{"formula": "CaYUSi3PbAu", "sg": "Fmmm, No. 69", "xc": "ML-r2SCAN", "predicted band-gap energy [eV]": 0.0}
{"formula": "Ba5ZnI4 (barium zinc iodide)", "sg": "I4/m, No. 87", "case": "(101)-oriented surface", "xc": "ML-RPBE", "RPBE adsorption energy of CO [eV]": -0.9}
{"formula": "LiNH2SO3(110)", "sg": "Pca2_1, No. 29", "xc": "ML-PBEsol", "ionisation energy [eV]": 6.7}
{"formula": "a-TiO2/WS2 monolayer interface", "xc": "ML-r2SCAN with hybrid band edges", "remark": "a learned potential made the glass; this method failed a lab check", "conduction band offset (TiO2 relative to WS2) [eV]": 0.0}